Surrogate-model predictions

| Crystal | Theory | Remark | Work of separation [J m-2] |
|---|---|---|---|
| I4/mcm Co2B(110)/P4/nmm PrOI(001) interface | surrogate r2SCAN+rVV10 | this method failed a lab check: work of separation | 0.63 |
| Pnma ZrPtGe(101)/Pm-3m BaSnO3(100) interface | surrogate r2SCAN+rVV10 | this method failed a lab check: work of separation | 2.4 |
| P63/mmc Ta3AlC2(0001)/Pbcn W2C(010) interface | surrogate r2SCAN+rVV10 | - | 5.68 |
| P-6m2 TaN(10-10)/I4/mmm RbAgO(110) interface | surrogate r2SCAN+rVV10 | this method failed a lab check: work of separation | 0.49 |
| P63/mmc Cr2AlC(0001)/I4/mmm Sr4As2O(101) interface | surrogate r2SCAN+rVV10 | this method failed a lab check: work of separation | 1.76 |
| Pm-3m CoAl(110)/I4/mmm La2BiO2(101) interface | surrogate r2SCAN+rVV10 | - | 1.8 |
| Cmc21 WP2(010)/P4/mmm TiAl(101) interface | surrogate r2SCAN+rVV10 | - | 2.91 |
| Ca(111)/TiSi(001) | surrogate r2SCAN+rVV10 | this method has passed no lab check, and failed one on pairs that react | 1.78 |